{"formula": "MnGaRhO₆", "sg": "#102", "xc": "ML-r²SCAN+U", "bulk modulus K [GPa]": 233}
{"formula": "Cu2ZnGeTe3S", "sg": "Cm", "case": "Zn vacancy", "xc": "ML-r²SCAN+rVV10 with HSE06 band edges", "remark": "further charges may be stable", "charge-state transition level (0/1−) referenced to the VBM [eV]": 0.0}
{"formula": "amorphous Si₀.₉₇Sr₀.₀₃OxNy (N/(N+O) = 0.38)", "xc": "ML-DFT (r2SCAN)", "remark": "a learned potential made the glass", "energy of formation (E_form) [eV/atom]": -2.1}
{"formula": "Gd(OH)3", "sg": "P63/m", "case": "(10-10) surface", "xc": "ML-r²SCAN+rVV10", "surface energy [J m⁻²]": 0.5}
{"formula": "film of AlTa on a-ZrO₂", "xc": "ML-DFT (r2SCAN)", "remark": "a learned potential made the glass", "rigid work of separation [J m⁻²]": 2.4}
{"formula": "AlHfVO6", "sg": "Pnc2", "xc": "ML-DFT (r2SCAN)", "total (electronic + ionic) dielectric constant": 33}
{"formula": "Mg₃Al₂Ge₃(100)", "sg": "#62", "xc": "ML-RPBE", "RPBE adsorption energy of H [eV]": -0.1}
{"formula": "Mo₈Cd₃C₇", "sg": "#187", "case": "neutral missing C atom (VC), C-rich", "xc": "ML-DFT (r2SCAN)", "defect formation energy [eV]": 0.9}
{"formula": "In2O3", "sg": "P-3", "case": "(11-21) surface", "xc": "ML-r²SCAN+rVV10", "surface energy [J m⁻²]": 1.4}
{"formula": "Ga₄SiO₂", "sg": "#5", "xc": "ML-DFT (r2SCAN)", "Drude plasma energy ħΩ_p [eV]": 2.8}
{"formula": "ordered Cs₀.₅Na₀.₅AlTeSe", "sg": "#90", "xc": "ML-r²SCAN+rVV10", "shear elastic modulus [GPa]": 12}
{"formula": "amorphous As₄Se₈₀Ti₁₆", "xc": "ML-r²SCAN+rVV10", "remark": "a learned potential made the glass", "modulus of elasticity in tension [GPa]": 18}
{"formula": "NaSr3BiO6", "sg": "R-3c", "xc": "ML-DFT (r2SCAN)", "total (electronic + ionic) dielectric constant": 12}
{"formula": "Ga", "sg": "#223", "case": "dilute Hf impurity", "xc": "ML-DFT (r2SCAN)", "solution energy relative to the elemental solute [eV]": -0.7}
{"formula": "CaY₂MgO₅", "sg": "#71", "xc": "ML-DFT (r2SCAN)", "high-frequency dielectric constant": 3.9}
{"formula": "film of RbAlF₄(001) on InP(110)", "xc": "ML-r²SCAN+rVV10 with HSE06 band edges", "VBO (RbAlF₄ − InP) [eV]": -2.3}
{"formula": "ZrMnO₄(001)", "sg": "#88", "xc": "an ML model of the study of adsorption in HSE06+D4 (starting from r²SCAN's structures)", "HSE06-D4 adsorption energy of NH₃ [eV]": -1.3}
{"formula": "RuO₂(101) on CoF₂(110)", "xc": "ML-r²SCAN+rVV10 with HSE06 band edges", "remark": "this method failed a lab check", "n-type Schottky barrier [eV]": 3.0}
{"formula": "BaTa₂Nb₂RuO₁₂(101̄0)", "sg": "#159", "xc": "ML-DFT (r2SCAN)", "E_vac − E_VBM [eV]": 4.9}
{"formula": "Ba3SnIr2O9", "sg": "P63/mmc", "xc": "ML-DFT (r2SCAN)", "remark": "without LO-TO splitting", "top zone-centre optical mode [cm⁻¹]": 745}
{"formula": "InAsP (P content 68.75%)/In₀.₉₃₇₅Al₀.₀₆₂₅As₀.₉₃₇₅Sb₀.₀₆₂₅ heterostructure, strained to GaSb (110)", "xc": "ML-HSE06+SOC", "remark": "this method failed a lab check", "CBO (In₀.₉₃₇₅Al₀.₀₆₂₅As₀.₉₃₇₅Sb₀.₀₆₂₅ − InAs₀.₃₁₂₅P₀.₆₈₇₅) [eV]": -0.1}
{"formula": "film of BaZnO₂(101̄0) on cubic ZrO₂(110)", "xc": "ML-r²SCAN+rVV10 with HSE06 band edges", "VBO (BaZnO₂ − ZrO₂) [eV]": 0.3}
{"formula": "Ca₆Hf₃Si₃Ag₂₂Au", "sg": "#12", "xc": "ML-DFT (r2SCAN)", "estimated band gap [eV]": 0.0}
{"formula": "Ag₂PtH₂F₈(100)", "sg": "#12", "xc": "ML-DFT (r2SCAN)", "E_vac − E_VBM [eV]": 7.1}
{"formula": "Rb₃Fe₂Rh₃Au₂₄", "sg": "#200", "xc": "ML-DFT (r2SCAN)", "Drude plasma energy ħΩ_p [eV]": 2.8}
{"formula": "amorphous In₀.₇₂Ge₀.₁₈Mg₀.₁O₁.₅₄", "xc": "ML-r²SCAN+rVV10", "remark": "a learned potential made the glass", "modulus of elasticity in tension [GPa]": 104}
{"formula": "Rb₂Pt", "sg": "#225", "xc": "ML-DFT (r2SCAN)", "mh* [m0]": 9}
{"formula": "Ba₃SrNb₂O₉", "sg": "#164", "xc": "ML-hybrid DFT (HSE06)", "high-frequency dielectric constant": 4.1}
{"formula": "Mn₃Ga₂Ni₂OF₁₆", "sg": "#160", "xc": "ML-r²SCAN+U and HSE06", "total (electronic + ionic) dielectric constant": 6.3}
{"formula": "LiCd₂GaSe₄(102)", "sg": "#121", "xc": "ML-DFT (r2SCAN)", "E_vac − E_VBM [eV]": 6.0}
{"formula": "CdBeTe₂", "sg": "#122", "case": "interstitial Cd (Cdᵢ), in the growth that favours it most", "xc": "ML-r²SCAN+rVV10 with HSE06 band edges", "remark": "further charges may be stable", "formation energy with the Fermi level at midgap [eV]": 2.9}
{"formula": "PdSn4 on 4H-SiC(0001)", "xc": "ML-r²SCAN with HSE06 band edges", "remark": "this method failed a lab check", "n-type Schottky barrier [eV]": 1.4}